## Pt3Te7 (P-3, trigonal)
ML-r2SCAN+rVV10 results
estimated band gap: 0.00 eV